Y2WO6 (C2/m), (10-1) surface, from the bulk band edges
functional: ML-DFT (r2SCAN)
ionization potential: 6.99 eV

CaP4O11 (P6322), (10-12) surface, from the bulk band edges
functional: ML-hybrid DFT (HSE06)
ionization potential: 9.82 eV

K₂PuO₂Cl₄ (C2/m), (311̄) facet, from the bulk band edges
functional: ML-hybrid DFT (HSE06)
ionization potential: 7.83 eV

AcIBrF (R3m), (101̄1) facet, from the bulk band edges
functional: ML-hybrid DFT (HSE06)
ionization potential: 7.35 eV

La₂Te₃ (Pnma), (100) facet, from the bulk band edges
functional: ML-hybrid DFT (HSE06)
ionization potential: 5.34 eV

Cs2Cr(SO4)2·6H2O (P21/c), (010) surface, from the bulk band edges
functional: ML-r2SCAN+U
ionization potential: 3.76 eV

CaCrO4 (P21/c), (011) surface, from the bulk band edges
functional: ML-hybrid DFT (HSE06)
ionization potential: 8.83 eV

K₂Be(SO₄)₂·2H₂O (P2₁/c), (010) facet, from the bulk band edges
functional: ML-hybrid DFT (HSE06)
ionization potential: 8.17 eV

NdNa2LaS4 (Pmn21), (010) surface, from the bulk band edges
functional: ML-DFT (r2SCAN)
remark: 4f levels left out
ionization potential: 5.25 eV

SrB₂S₄ (R3̄c), (0001) facet, from the bulk band edges
functional: ML-r2SCAN+rVV10
ionization potential: 6.96 eV

HgZnS2 (P-4m2), (001) surface, from the bulk band edges
functional: ML-hybrid DFT (HSE06)
ionization potential: 5.93 eV

Ag₄CdY₂S₆ (C2/c), (001) facet, from the bulk band edges
functional: ML-hybrid DFT (HSE06)
ionization potential: 5.63 eV